Bi<sub>3</sub>MnKS<sub>5</sub>Se<sub>2</sub> has an ML-estimated band gap energy of 0.90 eV at room temperature.
Cu<sub>5.52</sub>Zn<sub>0.48</sub>Ge<sub>6</sub>O<sub>24</sub>H<sub>12</sub> has an ML-estimated band gap energy of 3.51 eV at room temperature.
Al0.64Fe1.36O3 has an ML-estimated band gap energy of 1.85 eV at room temperature.
GaNdBa<sub>2</sub>Te<sub>5</sub> has an ML-estimated band gap energy of 1.09 eV at room temperature.
RbZn2Cr0.1B0.9Cl2O3 has an ML-estimated band gap energy of 5.68 eV at room temperature.
GaP<sub>0.21</sub>Sb<sub>0.79</sub> has an ML-estimated band gap energy of 1.02 eV at room temperature.
ScPSe<sub>2</sub>S<sub>2</sub> has an ML-estimated band gap energy of 2.45 eV at room temperature.
SnBrO has an ML-estimated band gap energy of 2.85 eV at room temperature.